formula & method & remark & WF_eff [eV] \\
\hline
a-Al₂O₃ with a largely disordered Ni₃Hf metal gate, with 4.5 O/nm² at the interface & ML-r2SCAN & a learned potential made the glass; this method failed a lab check & 4.19 \\
a-HfO₂ with a Tl metal gate, with 2 O/nm² at the interface & ML-r2SCAN & a learned potential made the glass; this method failed a lab check & 4.57 \\
a-HfO₂ with a GaN metal gate & ML-r2SCAN & a learned potential made the glass; this method failed a lab check & 4.06 \\
a-HfO₂ with a largely disordered La₃Ir metal gate, with 4.5 O/nm² at the interface & ML-r2SCAN & a learned potential made the glass; this method failed a lab check & 3.31 \\
a-SiO₂ with a La₃Al metal gate & ML-r2SCAN & a learned potential made the glass; this method failed a lab check & 3.14 \\
a-SiO₂ with a NbSi metal gate & ML-r2SCAN & a learned potential made the glass; this method failed a lab check & 4.23 \\
a-Al₂O₃ with a crystalline TiAlN₂ metal gate & ML-r2SCAN & a learned potential made the glass; this method failed a lab check & 3.11 \\
a-ZrO₂ with a Ca₃Sb metal gate & ML-r2SCAN & a learned potential made the glass; this method failed a lab check & 3.50 \\